Estimates, from a fitted model

For each compound: ML-estimated lattice parameter [Angstrom]; ML-estimated Debye temperature θ_D [K]; ML-estimated volume per atom [Å³/atom]; ML-estimated formation enthalpy [eV/atom]; ML-estimated thermal conductivity [W/(cm K)]
YSrGe4As7 (P6_3mc, #186) | 8.60 271 23.5 -0.47 0.0138
BaMoN2 (P63/mmc) | 3.994 351 15.78 -0.81 0.071
K0.25Cs0.75FeO2 (R-3m) | 5.344 292 18.13 -1.80 0.0246
MoAl2 (P6_222, #180) | 5.474 521 15.00 -0.28 0.105
FeBa2F6 (P-3m1, #164) | 5.232 279 15.48 -3.60 0.0160
Ca0.72Sm1.28CoO4 (I4/mmm) | 4.081 428 12.08 -2.88 0.0261
CoCu4Yb (F-43m, #216) | 6.303 290 14.03 -0.14 0.361
BaZr1.5Cd11.5 (Fm-3c, #226) | 11.63 202 23.2 -0.18 0.169
ZnGdNaP2 (P-3m1, #164) | 4.149 316 21.2 -0.99 0.0268
FeBa2PO6 (Fm-3m, #225) | 8.28 430 13.19 -2.80 0.0384
Zn0.36Mn0.64Ga2Se4 (I-4, #82) | 6.37 238 24.5 -0.80 0.0196
Eu0.95Fe4Sb10.8N1.2 (Im-3, #204) | 9.50 282 21.3 -0.21 0.0171
Sc0.92Ta1.08N1.92O0.08 (P63/mmc) | 3.117 580 10.62 -1.81 0.221
BeTa4C4 (I4/m, #87) | 6.201 538 10.92 -0.65 0.283
La2Zr1.9Ce0.1O7 (Fd-3m, #227) | 11.08 506 14.27 -3.87 0.0206
CuFeHoSrO5 (P4mm, #99) | 3.844 412 12.15 -2.50 0.0423